These calculated values have been blurred a little, so none is exact

Al2O3 [C2/m], In migration by the vacancy mechanism, θ-phase, on Al's site, paired with a vacancy of Al, charge -3
functional: approximate DFT-r2SCAN
E_m along [0 1 0]: 2.37 eV

hexagonal La2O3, interstitial Ru (Ru_i) diffusion, +1 charge state, unpaired electrons: 1
functional: approximate DFT-HSE06
2D migration barrier in the (0 0 1) plane: 1.88 eV